{"compound": "Hf2CuAl", "space_group": "Amm2", "method": "ML-r2SCAN meta-GGA", "lowest plasma frequency [eV]": 3.33}